Q: What does ML-r²SCAN give for SrMg₂CuSi in No. 107?
A: The ΔH_f is -0.25 eV atom⁻¹.